Surrogate-model predictions (not calculations).

formula & symmetry & system & theory & remark & result \\
\hline
hexagonal LaCu$_2$(10-11)/hexagonal Re(0001) & - & - & ML-r²SCAN+rVV10 & this method failed a lab check & work of separation 3.15 J/m² \\
tetragonal Ag$_2$GeS$_4$Zn & I-4, #82 & Bi substitutional on Ge (Bi$_\text{Ge}$) & ML-r²SCAN with HSE06 band edges & further charges may be stable & transition level above valence band (+1/0) 1.01 eV \\
KCu2PrO4 & I-42m & (213) surface & ML-r2SCAN & - & surface energy 0.87 J/m2 \\
Ba3DySe2 & Immm & (013) surface & ML-r2SCAN & - & work function 2.26 eV \\
tetragonal CuGaSe$_4$Zn$_2$ & I-42m, #121 & T/K = 300 & ML-r2SCAN & - & isotopically pure lattice thermal conductivity 9.8 W/(m K) \\
amorphous Si$_{0.11}$As$_{0.44}$Se$_{0.45}$ & - & - & ML-r²SCAN with HSE06's shift & a learned potential made the glass; this method failed a lab check & predicted Tauc gap 1.55 eV \\
Cr3Ti on amorphous HfO2 & - & - & ML-r2SCAN & a learned potential made the glass; this method failed a lab check & effective work function 3.76 eV \\
tetragonal F$_{13}$MnNa$_2$Sr$_2$U & I-4, #82 & - & ML-r²SCAN+U & - & predicted band gap 1.71 eV \\
monolayer α-In2Se3 (tetrahedral In down) on ZrSiS & - & - & ML-r²SCAN+rVV10 & - & unrelaxed work of separation 0.29 J/m² \\
CaCd2P2 & P-3m1 & - & ML-r2SCAN & - & electronic permittivity 9.9 \\
trigonal Br$_{24}$InSn$_4$Tl$_3$V$_4$ & P312, #149 & - & ML-HSE06 & - & predicted band gap 1.41 eV \\
amorphous Te$_{0.44}$Si$_{0.35}$P$_{0.17}$Zn$_{0.04}$O$_{2.045}$ & - & - & ML-r²SCAN+rVV10 & a learned potential made the glass & Young's modulus 52.7 GPa \\
junction between GaAs$_{0.4375}$P$_{0.4375}$Sb$_{0.125}$ and MgS$_{0.625}$Se$_{0.375}$ (substrate: GaAs(001)) & - & - & ML-HSE06 + SOC & this method failed a lab check & hole barrier from the first layer into the second 2.15 eV \\
Cmcm ZrSi2(001) on Pbam Pb3O4(100) & - & - & ML-r²SCAN+rVV10 with HSE06 band edges & this method failed a lab check & electron barrier 0.03 eV \\
junction between PbSnO$_3$ and NaSbO$_3$ (substrate: KTaO$_3$(001)) & - & - & an ML model of a dielectric-dependent hybrid + SOC & this method failed a lab check & electron barrier from the first layer into the second -1.48 eV \\
orthorhombic O$_7$P$_2$SnZn & Imma, #74 & - & ML-r2SCAN & - & mean electron mass 1.36 m_e \\